# Machine-learning estimates

When RbGa3Br8 (space group C2/m) is calculated with ML-r2SCAN shifted to the HSE06 gap with spin–orbit coupling, the onset of direct absorption at 10 per μm is 4.22 eV.

We ran ML-r2SCAN shifted to the HSE06 gap on K2Pa3NpO12 (space group R-3m) and found that its onset of direct absorption at 10 per μm is 4.12 eV.

We ran ML-r2SCAN shifted to the HSE06 gap on KNa2P2RhO8 (space group C2/m) and found that its onset of direct absorption at 10 per μm is 4.78 eV.

We ran ML-r2SCAN shifted to the HSE06 gap on NaPr2OsO6 (space group P21/c) and found that its onset of direct absorption at 10 per μm is 3.12 eV.